1. La4IrAl3 in Pmm2: ML-r²SCAN density 6.33 g/cm³
2. SbMoS3 in P-3, #147: ML-r²SCAN+rVV10 density 4.81 g/cm³
3. Cs2KYBr6 in P21/c, #14: ML-r²SCAN+rVV10 density 3.76 g/cm³
4. Ca3Al11 in Immm: ML-r²SCAN density 2.48 g/cm³
5. Mg2Al3CdSnIr4 in Pmmm, #47: ML-r²SCAN density 10.4 g/cm³
6. MgMn3Se3O14 in P1: ML-r²SCAN+U density 3.89 g/cm³
7. Sr8GdGa7O24 in R3m, #160: ML-r²SCAN+U density 5.93 g/cm³
8. Sc5Be4Co5Te in P4mm, #99: ML-r²SCAN density 5.20 g/cm³
9. Pd4Bi3Sb5 in R3, #146: ML-r²SCAN density 9.5 g/cm³
10. Sr20V2Ge19Rh10 in P4/mmm: ML-r²SCAN density 5.46 g/cm³
11. Pb2HfO4 in I4/mmm, #139: ML-vdW-DF-cx density 10.0 g/cm³
12. MoPd5Bi4 in P4/mmm, #123: ML-r²SCAN density 11.9 g/cm³